crystal, space group, case, method, remark, result
NaPd2In3, P6/mmm, -, ML-r²SCAN+rVV10, -, energy of formation -0.41 eV/atom
amorphous Ta70Nb24Al6 oxide, -, -, ML-r²SCAN+rVV10, a learned potential made the glass, density 6.43 g/cm³
"a-SiO2/(Ga,Lu)Ox/a-HfO2 (Ga:Lu = 50:50 in the interlayer)", -, -, ML-r2SCAN meta-GGA, a learned potential made the glass; this method failed a lab check; the HfO2 is largely crystalline, threshold shift -0.078 V
Fe5BGa6, No. 10, (12-2)-oriented surface, ML-r2SCAN meta-GGA, -, work function 4.57 eV
lanthanum copper oxyselenide (100)/beryllium sulfide (111)B, -, -, ML-r²SCAN+rVV10 with HSE06 band edges, -, valence offset (film less substrate) 1.05 eV
PbP2Te4, No. 15, (11-1)-oriented surface, ML-r²SCAN+rVV10, -, ionization energy 5.05 eV
"AlInAs2(112) [zincblende (110)]/barium orthotitanate (001), fit 2", -, -, ML-r²SCAN+rVV10, this method failed a lab check, work of separation 0.95 J/m²
Ta3SI7 (2L), -, -, ML-r²SCAN+rVV10, this method failed a lab check, work of separation 0.262 J/m²